1. Ir(111)–ZrNCl monolayer interface: ML-r2SCAN+rVV10 with HSE06 band edges (remark: this method failed a lab check) n-type Schottky barrier height 0.53 eV
2. AlB$_{3}$O$_{6}$ [Cm]: ML-HSE06 estimated band gap 7.18 eV
3. Tl$_{2}$W$_{2}$O$_{7}$ [P2$_{1}$/c]: ML-r²SCAN effective hole mass 1.90 m_e
4. Sn [I4$_{1}$/amd], single germanium impurity atom: ML-r²SCAN dissolution energy from the elemental solute 0.47 eV
5. Co$_{4}$CuGa$_{5}$ [P4/mmm]: ML-r²SCAN bulk modulus B$_{0}$ 168 GPa
6. Hf$_{15}$Bi$_{4}$Mg$_{5}$AsTe$_{15}$ [R-3m], (10-110) slab: ML-r2SCAN+rVV10 WF 3.88 eV
7. Mo$_{2}$C(101) with a Ru(0001) overlayer: ML-r2SCAN+rVV10 (remark: this method failed a lab check) work of separation 4.55 J/m2
8. C2/m Al2O3(100) on F-43m TiNiSn(110), fit 2: ML-r2SCAN+rVV10 with HSE06 band edges E$_{v}$(Al$_{2}$O$_{3}$) - E$_{v}$(TiNiSn) -3.90 eV
9. Mn$_{12}$Sn$_{3}$GeO$_{26}$ [P-4m2], (112) slab: ML-r²SCAN ionization energy 5.65 eV
10. BaSnO$_{3}$/Ba$_{0.5}$Sr$_{0.5}$Hf$_{0.25}$Sn$_{0.75}$O$_{3}$ interface (substrate: LaScO$_{3}$(001)): an ML model of a dielectric-dependent hybrid + SOC (remark: this method failed a lab check) E$_{v}$(BaSnO$_{3}$) - E$_{v}$(Ba$_{0.5}$Sr$_{0.5}$Hf$_{0.25}$Sn$_{0.75}$O$_{3}$) 0.01 eV
11. SnPd$_{5}$S [P4/mmm], (100) slab: ML-r²SCAN WF 4.69 eV
12. In$_{3}$V$_{2}$F$_{9}$ [R-3c]: ML-r2SCAN+U heat of formation -2.64 eV/atom
13. glassy Mg$_{0.77}$Si$_{0.23}$O$_{0.835}$N$_{0.264}$: an ML model of a learned potential specific mass 2.87 g/cm^3
14. ScIn2AsIrO10 [P3m1]: ML-r²SCAN ε$_{elec}$ from r2SCAN 7.06
15. hexagonal Co(10-11) deposited on tetragonal Ba$_{4}$As$_{2}$O(001): ML-r2SCAN+rVV10 with HSE06 band edges (remark: this method failed a lab check) n-type Schottky barrier height -0.01 eV
16. Li$_{2}$O(110) with a Tl(0001) overlayer: ML-r2SCAN+rVV10 with HSE06 band edges n-type Schottky barrier height 3.53 eV